Estimates, from a fitted model

ML-estimated band gap [eV]
K4W2Br10O is 1.30
Hg0.2Mn0.8PSSe2 is 2.18
Pb0.85Hg0.15S (lead mercury sulfide) is 1.10
CuBiS1.4Fe0.6 is 0.65
Na3Sb4 (sodium antimonide) is 0.68
GeZnPAs is 1.74
Bi2AgBr7 (bismuth silver bromide) is 2.32
Sb1.4As0.6WO6 is 2.88